Formula	Symmetry	Case	Method	Remark	Result
orthorhombic gadolinium fluoride(010) surface	-	-	ML-DFT (r2SCAN)	-	ionization potential 9.17 eV
germanium-arsenic-tellurium-selenium glass (6 at.% Ge, 59 at.% As, 10 at.% Te and 25 at.% Se)	-	-	an ML model of a learned potential	-	volumetric mass density 4.56 g/cm3
LiNaKP	No. 194	-	ML-HSE06 with spin-orbit coupling where it matters, averaged at 300 K, over all directions	-	direction-averaged hole mass from HSE06 1.34 m0
ZnIn2PbN4	I-42m	neutral N vacancy, N-rich	ML-r2SCAN+rVV10	-	formation energy E_f 0.13 eV
Mg₁₃.₅Sn₁₁.₄W₉.₇O₆₅.₄ glass	-	-	ML-r2SCAN+rVV10	a learned potential made the glass	Young's modulus E 92 GPa
GaEr₃Ca₂O₈	No. 2	-	ML-hybrid DFT (HSE06)	-	E_form -3.20 eV atom⁻¹
lutetium-nitrogen-hydrogen glass (54 at.% Lu, 12 at.% N and 34 at.% H, ρ = 2.088 g/cm³)	-	-	ML-r2SCAN+rVV10	a learned potential made the glass	energy of formation from the elements -0.92 eV atom⁻¹
Ga4SnS7	Pc	-	ML-hybrid DFT (HSE06)	-	electronic dielectric constant 5.45
CH₃O₃PSn (tin(II) methylphosphonate)	No. 14	(110) facet, from the bulk band edges	ML-DFT (r2SCAN)	-	ionization potential 6.07 eV
Ba6NiAg2	P21/c	-	ML-hybrid DFT (HSE06)	-	predicted electronic band gap 0.00 eV
amorphous Al₀.₈Ga₀.₂O₁.₂₉N₀.₁₄ on ML tungsten disulfide	-	-	ML-r2SCAN with hybrid band edges	a learned potential made the glass; this method failed a lab check	electron barrier height 1.15 eV
Ga₆Zn₆Ca	No. 71	-	ML-DFT (r2SCAN)	-	predicted electronic band gap 0.00 eV